Estimated by a model fitted to DFT

- Ru(10-11) [P63/mmc]/TbMg(110) [Pm-3m]: surrogate r²SCAN+rVV10 work of separation 3.92 J/m²
- Cu3Au(110) [Pm-3m]/Si(110) [Fd-3m]: surrogate r²SCAN+rVV10 (remark: this method failed a lab check: work of separation) work of separation 2.77 J/m²
- I-42d CuAlSe2(103) on Cmcm BaPdS2(010): surrogate r²SCAN+rVV10 work of separation 0.64 J/m²
- YSi2(101) [I41/amd]/Ti5Al2C3(0001) [R-3m]: surrogate r²SCAN+rVV10 work of separation 3.56 J/m²
- Li2ZrF6(10-10) [P-31m]/AlTaO4(010) [Pbcn]: surrogate r²SCAN+rVV10 work of separation 1.35 J/m²
- P42/mnm TiO2(110) on P-3m1 La2O3(0001): surrogate r²SCAN+rVV10 work of separation 1.7 J/m²
- ZnTe(110) [F-43m]/Na3P(0001) [P63/mmc]: surrogate r²SCAN+rVV10 work of separation 0.31 J/m²
- Mo(110) [Im-3m]/TlSbTe2(0001) [R-3m]: surrogate r²SCAN+rVV10 (remark: this method failed a lab check: work of separation) work of separation 0.87 J/m²